# Estimates from a network trained on simulations for possibly hypothetical materials (not simulated directly)

Compound & Symmetry & Functional & Electron effective mass m$_n$* (density of states) [m_0] \\
\hline
rhombohedral Cr$_3$Nb$_3$MnBa$_8$O$_{22}$ & No. 146 & ML-r2SCAN+U & 5.1 \\
tetragonal RuNiBa$_3$Cs$_3$F$_{15}$ & No. 139 & ML-r²SCAN & 16.3 \\
monoclinic Ca$_4$SbI$_5$ & No. 12 & ML-r2SCAN+rVV10 & 0.87 \\
trigonal PdLiCsS$_3$ & No. 164 & ML-r2SCAN+rVV10 & 1.52 \\
monoclinic CdCs$_2$Br$_4$ & No. 14 & ML-r2SCAN+rVV10 & 0.41 \\
triclinic Fe$_2$V$_8$Mn$_2$Ti$_2$O$_{17}$ & No. 2 & ML-r2SCAN+U & 9.1 \\
tetragonal TaLaCuO$_6$ & No. 102 & ML-r²SCAN & 7.5 \\
CdNaF3 & Cmc21 & ML-r2SCAN+rVV10 & 0.52 \\
BaScO2I & Cmcm & ML-r²SCAN & 2.24 \\
orthorhombic C$_4$Nb$_2$O$_{11}$ & No. 53 & ML-r²SCAN & 4.2 \\
Li2W5S12 & P2 & ML-r2SCAN+rVV10 & 2.9 \\
triclinic GaZnNaF$_6$ & No. 2 & ML-r²SCAN & 0.53 \\
orthorhombic SeFeS$_2$ & No. 39 & ML-r2SCAN+rVV10 & 2.8 \\
GeSiAs2 & Cm & ML-r²SCAN & 0.71 \\
triclinic PuCeAg$_2$S$_4$ & No. 2 & ML-r²SCAN & 9.5 \\
trigonal GdLaK$_2$O$_4$ & No. 164 & ML-r²SCAN & 2.31 \\
monoclinic InAgF$_3$ & No. 12 & ML-r2SCAN+rVV10 & 0.85 \\
orthorhombic Al$_2$SeF$_4$ & No. 63 & ML-r2SCAN+rVV10 & 0.50 \\
monoclinic ScLaK$_2$S$_4$ & No. 10 & ML-r2SCAN+rVV10 & 1.28 \\
monoclinic PbBa$_2$GeO$_5$ & No. 4 & ML-r²SCAN & 1.45 \\
monoclinic B$_7$H$_8$NBr$_3$Te & No. 14 & ML-r2SCAN+rVV10 & 4.2 \\
tetragonal UK$_2$O$_4$ & No. 139 & ML-r²SCAN & 32 \\
monoclinic Co$_2$NaF$_7$ & No. 15 & ML-r²SCAN & 24.3 \\
orthorhombic Mg$_4$SrO$_5$ & No. 71 & ML-r²SCAN & 0.38 \\
orthorhombic Cs$_{2}$ZnRh$_{2}$Se$_{4}$ & Fmmm & ML-r²SCAN & 2.8 \\
monoclinic La$_2$B$_8$O$_{15}$ & No. 13 & ML-r²SCAN & 21.5 \\
monoclinic CrLiO$_4$Cl & No. 12 & ML-r²SCAN & 7.1 \\
MgCl2 & Pna21 & ML-r2SCAN+rVV10 & 0.40 \\
rhombohedral Ca$_3$SeO$_6$ & No. 148 & ML-r²SCAN & 0.73 \\
rhombohedral RhSrF$_6$ & No. 148 & ML-r²SCAN & 11.4 \\
trigonal Cd$_2$XeBr$_4$Cl$_2$ & No. 156 & ML-r2SCAN+rVV10 & 1.47 \\
monoclinic C$_5$H$_8$O$_7$P$_2$S$_2$ & No. 15 & ML-r²SCAN & 7.2 \\